Estimates, from a fitted model

The ML-estimated electrical resistivity of Pr3Tm4In5B6Pt6 is 142 μΩ cm.